## Sr10TeAs6O27 in P31m, No. 157
ML-r2SCAN results
static ε_r: 13.3

## TaGaBa2O6 in Fm-3m, No. 225
ML-r²SCAN+U and HSE06 results
static ε_r: 26.2

## Zn3Rb2F8 in C2/m, No. 12
ML-r2SCAN results
static ε_r: 6.25

## Fe5Hf2C3O15 in C2/c, No. 15
ML-r²SCAN+U, with HSE06's ε∞ results
static ε_r: 11.7

## In3CsSb4TeSe3 in P3m1, No. 156
ML-r2SCAN results
static ε_r: 12.1

## Hf2BaO5 in C2/m, No. 12
ML-r2SCAN results
static ε_r: 27.6

## Hg2CaSiS4 in I222, No. 23
ML-r²SCAN and r²SCAN+rVV10 results
static ε_r: 17.9

## Ti3Mg3Y3LaO15 in P-4, No. 81
ML-r2SCAN results
static ε_r: 32.1